Learned estimates of DFT results for real and hypothetical materials (not calculations)

[ML-HSE06 + SOC] Si0.125Ge0.875/In0.25Al0.75P on Ge(110) (remark: this method failed a lab check): E_c(In0.25Al0.75P) - E_c(Si0.125Ge0.875) = -0.01 eV
[ML-r2SCAN meta-GGA] Al3Li12Si4 (space group I-43d): E_f = -0.21 eV atom⁻¹
[ML-r²SCAN+rVV10] CuAu(101) coating on rutile-type magnesium fluoride (101) (remark: this method failed a lab check): interfacial work of separation = 0.48 J/m²
[ML-r2SCAN meta-GGA] VAg3Mg6(001) slab (space group P21/m): work function φ = 3.67 eV